# Approximate values from a learned model for possibly hypothetical materials

With ML-r2SCAN, we obtain for C26H20F2O4S4 [P-1] an electronic band gap at the r2SCAN level without SOC of 1.04 eV.